Estimated by a model fitted to DFT

Q: What does surrogate r2SCAN+rVV10 give for the cubic ScPt3(110)/orthorhombic LaScO3(001) interface (remark: this method failed a lab check: work of separation)?
A: The work of separation is 2.1 J/m².

Task: estimate the surrogate r2SCAN+rVV10 result for the trigonal Ta2C(01-11)/tetragonal MgSiAs2(100) interface (remark: this method failed a lab check: work of separation).
Answer: work of separation 2.4 J/m²

Task: estimate the surrogate r2SCAN+rVV10 result for the cubic YB6(110)/inverse perovskite Ti3InN(100) interface.
Answer: work of separation 3.9 J/m²

Q: What does surrogate r2SCAN+rVV10 give for the cubic CsBr(110)/tetragonal CuAlS2(110) interface?
A: The work of separation is 0.5 J/m².

Q: What does surrogate r2SCAN+rVV10 give for Ti(0001) on LaGaO3(100) (orthorhombic perovskite structure) (remark: this method failed a lab check: a work of adhesion's change between two substrates)?
A: The work of separation is 3.7 J/m².

Task: estimate the surrogate r2SCAN+rVV10 result for Cmcm YSi(001) on Pnma Ca2SiO4(010) (remark: this method failed a lab check: work of separation).
Answer: work of separation 1.4 J/m²

Q: What does surrogate r2SCAN+rVV10 give for the tetragonal Pd4Se(110)/rhombohedral perovskite LaCuO3(11-20) interface?
A: The work of separation is 2.3 J/m².

Task: estimate the surrogate r2SCAN+rVV10 result for In(101) on SiO2(100) (rutile structure) (remark: this method failed a lab check: a work of adhesion's change between two substrates).
Answer: work of separation 0.3 J/m²